ML estimates (not first-principles results).

[ML-DFT-r2SCAN] trigonal Ba3Ca3Cu3Ni8Pd8Au3 (No. 164): reflectance at 650 nm = 54.4 %
[ML-DFT-r2SCAN] orthorhombic La3BO6 (No. 36): energy harvesting figure of merit in the optimum orientation = 1.45 GPa